Surrogate-model predictions

ML-HSE gives a substitutional Ge impurity at the Si site neighboring a substitutional Cu impurity at the Si site in alpha-quartz SiO2 (P3221) an E_b (Fermi energy at the valence band edge, positive means attraction) of 0.13 eV. estimated HSE gives a substitutional C impurity at the O site neighboring a substitutional Ba impurity at the Zr site in monoclinic ZrO2 (P21/c) an E_b (Fermi level at the host's own trapped hole's level, positive means attraction) of 0.95 eV. ML-HSE gives Ag on C's site next to Al on C's site in 4H-SiC (P63mc) an E_b (Ag_C^-2 + Al_C^-1 ⇌ (Ag_C-Al_C)^-3, positive means attraction) of -0.13 eV. estimated HSE gives Ge on Ti's site next to Se on O's site in rutile TiO2 (P42/mnm) an E_b (neutral pair from neutral constituents, positive means attraction) of 0.14 eV. ML-estimated HSE gives a F interstitial neighboring Na at a substitutional site in diamond-cubic Ge an E_b (Na_Ge^-1 + F_i^-1 ⇌ (Na_Ge-F_i)^-2, positive means attraction) of 0.99 eV. estimated HSE gives a substitutional Fe impurity at the Ga site neighboring a substitutional Fe impurity at the Ga site in monoclinic Ga2O3 an E_b (neutral pair from neutral constituents, positive means attraction) of 0.1 eV. ML-estimated HSE predicts that interstitial O neighboring a Li interstitial in monoclinic HfO2 (P21/c) (remark: shallow levels aren't counted) has a transition level (+1/−1) above E_v of 2.12 eV. ML-estimated HSE predicts that Li on Ga's site next to Mg on Zn's site in InGaZnO4 (P2/m) (an ordered alloy) has an E_b (Fermi energy at the valence band edge, positive means attraction) of 0.02 eV.